Surrogate-model predictions

Crystal & Method & Remark & Result \\
\hline
monoclinic HfZrO$_{4}$(001) [ferroelectric hafnia (100)] on PbF$_{2}$(111) & estimated r2SCAN+rVV10 & - & work of separation (WoS) 1.56 J/m^2 \\
ScRh$_{3}$(111) on P(010) & estimated r2SCAN+rVV10 & this method failed a lab check: work of separation & work of separation (WoS) 2.71 J/m^2 \\
Ru(10$\bar{1}$0) on CaAg(001) & estimated r2SCAN+rVV10 & - & work of separation (WoS) 2.8 J/m^2 \\
LaCuO$_{3}$(11$\bar{2}$0) on ZrRh$_{3}$(110) & estimated r2SCAN+rVV10 & - & work of separation (WoS) 3.96 J/m^2 \\
BAsO$_{4}$(100) on CdTe(110) & estimated r2SCAN+rVV10 & - & work of separation (WoS) 0.41 J/m^2 \\
GaSb(100) on BeSe(110) & estimated r2SCAN+rVV10 & - & work of separation (WoS) 0.27 J/m^2 \\
NbGa$_{3}$(001) on KNbO$_{3}$(010) & estimated r2SCAN+rVV10 & this method failed a lab check: work of separation & work of separation (WoS) 1.32 J/m^2 \\
TaGe$_{2}$(10$\bar{1}$1) on RbHoSe$_{2}$(0001) & estimated r2SCAN+rVV10 & this method failed a lab check: work of separation & work of separation (WoS) 0.36 J/m^2 \\
SrPd$_{5}$(10$\bar{1}$0) on BaAl$_{2}$O$_{4}$(0001) & estimated r2SCAN+rVV10 & this method failed a lab check: work of separation & work of separation (WoS) 1.55 J/m^2 \\
Pm-3n V3Si(110) on Fm-3m Pd(100) & estimated r2SCAN+rVV10 & - & work of separation (WoS) 4.96 J/m^2 \\
Ti$_{2}$N(110) on NiGe(001) & estimated r2SCAN+rVV10 & - & work of separation (WoS) 4.18 J/m^2 \\
ZrN(100) on Mo(111) & estimated r2SCAN+rVV10 & - & work of separation (WoS) 2.91 J/m^2 \\
LaB$_{6}$(111) covered by Cd(0001) & estimated r2SCAN+rVV10 & this method has passed no lab check, and failed one on pairs that react & interfacial cleavage energy 0.94 J/m^2 \\
TaAs(001) on TaGe$_{2}$(10$\bar{1}$0) & estimated r2SCAN+rVV10 & - & work of separation (WoS) 4.3 J/m^2 \\
Pnma HfSi(110) on P63/mcm Ti5Si3(10-10) & estimated r2SCAN+rVV10 & - & work of separation (WoS) 4.05 J/m^2 \\
I4/mcm Ta2Ni(110) on Fm-3m TbAs(100) & estimated r2SCAN+rVV10 & - & work of separation (WoS) 2.91 J/m^2 \\